Estimated by a model fitted to DFT

diamond cubic Si in Fd-3m, single P atom replacing Si paired with an extra Cr atom between lattice sites at nearest-neighbour distance | surrogate HSE06 (remark: shallow levels aren't counted) | energy of the +1/0 transition above the valence band top: 1.11 eV
bixbyite Y2O3, Ba at an Y site next to Nb replacing an Y atom | ML-HSE06 | binding energy evaluated at the conduction band's bottom: 0.23 eV
monoclinic ZrO2 in P21/c, F on O's site next to P on Zr's site | ML-predicted HSE06 | Fermi-level-dependent binding energy at the conduction band's bottom: 1.15 eV
zinc-blende GaSb, -1 state of interstitial Au | ML-r2SCAN | migration barrier: 0.61 eV
wurtzite AlN, S in place of one N atom beside La replacing an Al atom | ML-estimated HSE06 (remark: shallow levels aren't counted) | +2/+1 thermodynamic level (from VBM): 0.19 eV
bixbyite In2O3, substitutional Ca on the In sublattice paired with a Zr atom occupying an In site | ML-predicted HSE06 | complex binding energy, Ca_In(0) + Zr_In(+1) → Ca_In–Zr_In(+1): 0.25 eV
alpha-Al2O3, nearest-neighbour configuration of a single Hf atom replacing Al and an interstitial C atom | surrogate HSE06 | fixed-charge binding energy (q = +2): -0.01 eV
beta-Ga2O3 in C2/m, C on O's site next to Sc on Ga's site | ML-estimated HSE06 | binding energy associated with C_O(+3) + Sc_Ga(0) → C_O–Sc_Ga(+3): -0.11 eV